formula  theory  remark  unrelaxed W_ad [J/m^2]
Re3Mn on amorphous HfO2  ML-r²SCAN  a learned potential made the glass  2.85
Nb3Ni on amorphous ZrO2  ML-r²SCAN  a learned potential made the glass  3.26
crystalline Ti3HfN4–HfO2 interface  ML-r²SCAN  a learned potential made the glass  2.01
largely disordered LaY–HfO2 interface, interfacial oxygen 7 nm⁻²  ML-r²SCAN  a learned potential made the glass  3.74
IrTl–ZrO2 interface  ML-r²SCAN  a learned potential made the glass  0.32
crystalline W3Tc on amorphous Al2O3 with 7 O/nm² between them  ML-r²SCAN  a learned potential made the glass  1.65
Nb3Zr–Al2O3 interface, interfacial oxygen 2 nm⁻²  ML-r²SCAN  a learned potential made the glass  2.85
TaNb on amorphous HfO2  ML-r²SCAN  a learned potential made the glass  3.23